# Surrogate-model predictions for real and hypothetical materials

Compound & Theory & Remark & Schottky barrier Φ$_{n}$ [eV] \\
\hline
tetragonal Ni$_{3}$P(100) contact on tetragonal CdSnAs$_{2}$(110) & ML-r2SCAN+rVV10 with HSE06 band edges & this method failed a lab check & -0.3 \\
tetragonal HfH$_{2}$(112) contact on cubic YN(100) & ML-r2SCAN+rVV10 with HSE06 band edges & this method failed a lab check & -0.4 \\